Estimates for ideal, clean interfaces

1. RhSi(100)/CdAs2O6(10-10): ML-estimated r2SCAN+rVV10 (remark: this method failed a lab check: work of separation) ideal work of separation (W_sep) 2.78 J/m2
2. Dy2O3(110)/GdGaO3(100): ML-estimated r2SCAN+rVV10 ideal work of separation (W_sep) 1.97 J/m2